Properties predicted by machine learning for real and hypothetical materials:

BiNpO3 (F-43m, no. 216) by ML-r2SCAN meta-GGA -> size of the spin polarisation at Fermi level 74.4 %